Surrogate-model predictions

We ran estimated DFT-HSE06 on a pair made of a K interstitial and a Br atom occupying a Te lattice site in ZnTe (zinc telluride) (remark: shallow levels aren't counted) and found that its double donor level (+2/+1) above E<sub>v</sub> is 1.86 eV.
When a pair made of the O self-interstitial and an Al atom occupying a Hf lattice site in baddeleyite-type hafnia is calculated with estimated DFT-HSE06 (remark: shallow levels aren't counted), the acceptor level (0/-1) above E<sub>v</sub> is 1.48 eV.
We ran surrogate DFT-HSE06 on a pair made of a Ti atom occupying an Al lattice site and a Sn atom occupying an Al lattice site in AlN (aluminum nitride) (remark: shallow levels aren't counted) and found that its double acceptor level (-1/-2) above E<sub>v</sub> is 5.42 eV.
We ran surrogate DFT-r2SCAN on diffusion of N-site Mo via N vacancies in WC-type tantalum mononitride (P-6m2) and found that its migration barrier is 4.55 eV.
When a pair made of a Se atom occupying a S lattice site and a Mg atom occupying a W lattice site in 2H-tungsten disulphide (P6<sub>3</sub>/mmc) is calculated with ML-predicted DFT-HSE06 (remark: shallow levels aren't counted), the triple acceptor level (-2/-3) above E<sub>v</sub> is 1.05 eV.
We ran ML-estimated DFT-r2SCAN on Ge migration by the interstitial mechanism in GaAs (F-43m) (zinc-blende, charge +4) and found that its migration barrier is 1.57 eV.
When a pair made of a F atom occupying a Si lattice site and an Al atom occupying a Si lattice site in zinc-blende silicon carbide is calculated with ML-estimated DFT-HSE06 (remark: shallow levels aren't counted), the double donor level (+2/+1) above E<sub>v</sub> is 0.71 eV.
When a pair made of a Li interstitial and substitutional Te in Ge (germanium) is calculated with ML-predicted DFT-HSE06, the E<sub>bind</sub> for E<sub>F</sub> = E<sub>v</sub> + E<sub>g</sub>/2 (> 0 is attractive) is -0.56 eV.
We ran surrogate DFT-HSE06 on a pair made of a Fe interstitial and an O atom occupying a P lattice site in InP (indium(III) phosphide) and found that its E<sub>bind</sub> for (O<sub>P</sub>-Fe<sub>i</sub>)<sup>+2</sup> from O<sub>P</sub><sup>+1</sup> + Fe<sub>i</sub><sup>+1</sup> (> 0 is attractive) is -0.15 eV.
We ran estimated DFT-HSE06 on a pair made of a Si atom occupying a B lattice site and a Li atom occupying a B lattice site in h-boron nitride (P6<sub>3</sub>/mmc) and found that its E<sub>bind</sub> for (Li<sub>B</sub>-Si<sub>B</sub>)<sup>-1</sup> from Li<sub>B</sub><sup>-2</sup> + Si<sub>B</sub><sup>+1</sup> (> 0 is attractive) is 2.39 eV.
We ran estimated DFT-HSE06 on La on Al's site next to a vacancy of As in zinc-blende AlAs (F-43m) and found that its E<sub>bind</sub> for (La<sub>Al</sub>-V<sub>As</sub>)<sup>-1</sup> from La<sub>Al</sub><sup>0</sup> + V<sub>As</sub><sup>-1</sup> (> 0 is attractive) is 1.27 eV.
When a pair made of a Zr atom occupying an Al lattice site and a Be atom occupying an Al lattice site in alpha-aluminum oxide (R-3c) is calculated with ML-DFT-HSE06, the E<sub>bind</sub> for p-type limit, E<sub>F</sub> = E<sub>v</sub> (> 0 is attractive) is -0.31 eV.